These calculated values have been blurred a little, so none is exact

[approximate HSE06] monoclinic Ga2O3, Cl substituting for O adjacent to Li at a site normally held by Ga (remark: the host may rearrange around Cl_O–Li_Ga(+2)): energy of the +2/+1 transition above the valence band top = 0.96 eV
[approximate HSE06] wurtzite AlN, Hf substituting for Al beside substitutional Ge on the Al sublattice: thermodynamic +2/0 level above the valence band = 4 eV
[approximate HSE06] θ-Al2O3, N in place of one O atom: thermodynamic 0/-1 level above the valence band = 2.43 eV
[approximate HSE06] β-Si3N4 (space group P63/m), Mg substituting for Si as a nearest neighbour of the Hf-on-Si substitution (remark: the host may rearrange around Hf_Si–Mg_Si(+1)): transition level above valence band (+1/0) = 0.33 eV
[approximate HSE06] monoclinic ZrO2, F_i interstitial beside Hf at a Zr site (remark: Hf_Zr–F_i can rearrange into a lower defect): position of the 0/-1 level above the VBM = 1.1 eV
[approximate HSE06] wurtzite GaN, nearest-neighbour pair of C occupying one N site and O on the N sublattice: ε(+1/0) referenced to the valence band edge = 0.79 eV
[approximate HSE06] 4H-SiC (space group P63mc), N_C-H_i pair: (+2/0) level measured from the valence band maximum = 1.1 eV
[approximate HSE06] diamond cubic Si (space group Fd-3m), one N atom in an interstitial position as a nearest neighbour of Sb at a site normally held by Si: +2/+1 level, VBM-referenced = 0.33 eV